Estimated by a model fitted to DFT

ML-estimated HSE06 gives Hf-site W paired with Hf-site W (WHf–WHf) in polar orthorhombic hafnia in Pca21, no. 29 (remark: shallow levels aren't counted) a transition level above valence band (0/-1) of 4.73 eV.